The following values are all machine-learning estimates of the named functional's results, rather than calculations or measurements. Some random noise has been added.

Property: dopant segregation energy; system: Zn at a site normally held by Si at the plane of contact between Ta2Si (CuAl2 type) and Si(001) (remark: an idealized interface); ML-predicted r2SCAN value: -2.1 eV.
The entry for one S atom in place of a host Si atom in the interfacial region of TaRh3/SiGe(001) (remark: an idealized interface) records the ML-predicted r2SCAN segregation energy (dopant energy at the best interface site minus that inside the semiconductor) as -1.62 eV.
We consider interstitial Mn in the interfacial region of Lu/SiGe(001) (remark: an idealized interface), for which the ML-predicted r2SCAN dopant segregation energy is about -1.9 eV.
Estimated dopant segregation energy (best interface site relative to the semiconductor interior, negative if the interface is preferred) for the B_Ge substitutional defect at the interface of Rh on Ge(110) (remark: an idealized interface) (ML-predicted r2SCAN): -1.2 eV.
Checked the ML-predicted r2SCAN solute segregation energy (energy with the dopant at its preferred interface site less that with it in the semiconductor) for Mg at a site normally held by Ge at the interface of Ir2Si on Ge(110) (remark: an idealized interface) and got -2.0 eV.
